ML estimates for known or invented materials (not simulated directly)

With ML-r2SCAN+rVV10, we obtain for the PtTe/monolayer ZrNCl junction a unrelaxed work of separation of 0.23 J/m².
Calculations on a single Fe ↔ Co site swap in Zr3Fe2Co (P4/mmm, no. 123) (charge: 0) with ML-r²SCAN yield an energy to exchange two nearby atoms of 0.02 eV.
Calculations on ordered Ba0.5Sr0.5Al2Si2O8 (C2/m, no. 12) with ML-r²SCAN yield an electron effective mass of 0.49 m_e.
Calculations on PbV2O6 (Pnma, no. 62) (calculated at 300 K) with ML-r²SCAN yield an isotopically pure lattice thermal conductivity of 1.94 W/(m K).
With ML-HSE06, we obtain for RbK2IrH6 (Fm-3m) an estimated band gap of 4.46 eV.
With ML-r2SCAN, from the Fermi surface, we obtain for VW4Se10 (R3m, no. 160) a mean plasma frequency of 1.02 eV.
With ML-r2SCAN+rVV10, we obtain for Mg3Al6Cu8Ge7 (P4/mmm, no. 123) a formation energy of -0.09 eV/atom.
Calculations on Cd3Ir on amorphous SiO2 with ML-r²SCAN (remark: a learned potential made the glass) yield a unrelaxed work of separation of 0.21 J/m².
Calculations on Mn3ZnSi3Ru6 (Cm, no. 8) with ML-r²SCAN yield a bulk modulus of 229 GPa.
Calculations on amorphous aluminum scandium oxynitride (Sc/(Al+Sc) = 0.2, N/(N+O) = 0.28) with ML-r²SCAN (remark: a learned potential made the glass) yield a formation energy of -2.64 eV/atom.
With ML-r²SCAN, we obtain for a (210)-oriented Ca2Rh5ZnP2 surface (P4/mbm, no. 127) a surface energy of 1.44 J/m2.
With ML-r²SCAN, we obtain for Mg2Pt3Zn (Cmmm, no. 65) a plasma frequency of 6.82 eV.
Calculations on P63/mmc Ti(10-10) on Pbcn Mo2C(010) with ML-r2SCAN+rVV10 (remark: this method failed a lab check) yield a work of separation of 5.82 J/m².
With ML-r²SCAN, we obtain for RbCu2Bi3F14 (C2/c, no. 15) (calculated at 300 K) an isotopically pure lattice thermal conductivity of 0.93 W/(m K).
Calculations on the (0001) surface of Rb2Re3S6 (P-31m) with ML-r²SCAN yield a surface energy of 0.22 J/m2.
Calculations on Ti2In5 in contact with GaAs(100) with ML-r2SCAN with HSE06 band edges (remark: this method failed a lab check) yield an electron barrier of 0.54 eV.